At the ML-r²SCAN level, monoclinic As2 Ir3 Mg2 (C2/m) shows an ε2^inter(1 eV) of 23.0. At the ML-r²SCAN level, cubic Ga1 Hf1 Rh1 Ru1 (F-43m) shows an ε2^inter(1 eV) of 26.5. According to ML-r2SCAN+rVV10, Sn3TeC3 (P21/m) has an ε2^inter(1 eV) of 13.7. At the ML-r²SCAN level, monoclinic Ni2 Y1 Zr1 (P21/m) shows an ε2^inter(1 eV) of 36.7. At the ML-r²SCAN level, cubic Ir2 Mn1 Sn1 (Fm-3m) shows an ε2^inter(1 eV) of 15.2. At the ML-r²SCAN level, rhombohedral Ge1 Rh3 (R-3m) shows an ε2^inter(1 eV) of 52.6. At the ML-r²SCAN level, cubic Ba2 Ir1 Mo1 Zn6 (Fm-3m) shows an ε2^inter(1 eV) of 10.6. At the ML-r²SCAN level, Mo5TiPd4 (P-3m1) shows an ε2^inter(1 eV) of 62. According to ML-r²SCAN, SrZnGe (P-6m2) has an ε2^inter(1 eV) of 6.8. According to ML-r²SCAN, orthorhombic B4 Si1 Ti3 (Pmmm) has an ε2^inter(1 eV) of 36.1. According to ML-r²SCAN, tetragonal Ir3 Ni1 Si4 Zr2 (P-4m2) has an ε2^inter(1 eV) of 29.5. At the ML-r²SCAN level, hexagonal Al1 Au1 Ba2 Zn6 (P-6m2) shows an ε2^inter(1 eV) of 42.3. At the ML-r²SCAN level, cubic Sr1 Y1 (Pm-3m) shows an ε2^inter(1 eV) of 25.1. At the ML-r²SCAN level, monoclinic Ca2 Ga1 Pb2 (C2/m) shows an ε2^inter(1 eV) of 24.4. At the ML-r2SCAN+rVV10 level, tetragonal Al1 Ba2 Bi4 (I4/mmm) shows an ε2^inter(1 eV) of 20.4. At the ML-r²SCAN level, hexagonal Ag2 Al1 Sr1 (P63/mmc) shows an ε2^inter(1 eV) of 14.5. According to ML-r²SCAN, rhombohedral Ba2 Ga1 P1 Rh6 (R-3m) has an ε2^inter(1 eV) of 36.3. At the ML-r²SCAN level, cubic Ba2 Ge1 Hg1 (Fm-3m) shows an ε2^inter(1 eV) of 32.5. According to ML-r²SCAN, NiPdGa6 (C2/m) has an ε2^inter(1 eV) of 41.7. At the ML-r²SCAN level, cubic Co1 Hf1 Pt1 Zn1 (F-43m) shows an ε2^inter(1 eV) of 23.0. According to ML-r²SCAN, rhombohedral Nd2 Zn17 (R-3m) has an ε2^inter(1 eV) of 42.5. According to ML-r²SCAN, orthorhombic Au2 In3 Sc1 Y2 (Amm2) has an ε2^inter(1 eV) of 39.4. At the ML-r²SCAN level, tetragonal Al1 Be2 C1 W1 (P4/mmm) shows an ε2^inter(1 eV) of 12.0. At the ML-r²SCAN level, monoclinic B1 Pt8 Si2 (C2/m) shows an ε2^inter(1 eV) of 35.8. At the ML-r²SCAN level, Y3Ag3Zn8 (Immm) shows an ε2^inter(1 eV) of 47.1. According to ML-r²SCAN, LaTbPt5Si2 (P4/mmm) has an ε2^inter(1 eV) of 29.2. According to ML-r²SCAN, La12InCu6 (Im-3) has an ε2^inter(1 eV) of 47.4. At the ML-r²SCAN level, rhombohedral Mg1 Pd4 Sc3 (R-3m) shows an ε2^inter(1 eV) of 12.6. At the ML-r²SCAN level, tetragonal Ca3 Dy2 P7 Pt25 (I4mm) shows an ε2^inter(1 eV) of 36.2. According to ML-r²SCAN, tetragonal Au1 Cu5 Pd1 (P4/mmm) has an ε2^inter(1 eV) of 22.4. At the ML-r²SCAN level, tetragonal B2 Co5 Hf3 (P4/mbm) shows an ε2^inter(1 eV) of 22.0. According to ML-r²SCAN, Sb4Li7 (C2/m) has an ε2^inter(1 eV) of 6.6.